All values below are estimates from a machine-learned model of what the named method would give, not calculations or measurements. Some random noise has been added.

For interstitial S and the Ag_C substitutional defect on neighbouring sites in diamond, the pair dissociation energy (energy needed to split the neutral pair into isolated neutral defects) expected from ML-HSE06 is about 2.7 eV.
The ML-r2SCAN prediction for the bulk-to-interface segregation energy of the Zr interstitial at the interface of LaGe on Ge(001) (remark: an idealized interface) is -2.9 eV.
Here the relaxed work of separation (impurity left on the energetically preferred surface) for the Nb(110)/anti-rutile-type Ti2N(111) junction incorporating H impurities at 7.8e14 cm⁻² (remark: not checked against measurements) is given by ML-r2SCAN as about 2.69 J/m².
The ML-r2SCAN result for the segregation energy (dopant energy at the best interface site minus that inside the semiconductor) of a single Sn atom replacing Ge at the interface between TaGe2 and Ge(110) (remark: an idealized interface) is -0.2 eV.
ML-HSE06 predicts the pair binding strength (energy by which the neutral pair lies below its separate neutral constituents) for interstitial Zn next to the Na_Ca substitutional defect in fluorite CaF2 to be 8.13 eV.
